# Learned estimates of DFT results for possibly hypothetical materials (not calculations)

compound & symmetry & method & theoretical density [g/cc] \\
\hline
rhombohedral BiYO$_{3}$ & R3c & ML-HSEsol & 7.40 \\
monoclinic Ni$_{2}$TeO$_{5}$ & C2/c & ML-PBE0 & 6.34 \\
monoclinic CoSb$_{8}$Cu$_{2}$ & C2/m & ML-DFT (r2SCAN) & 7.06 \\
Ba2CuGe2H14 & C2/c & ML-r²SCAN+U & 3.39 \\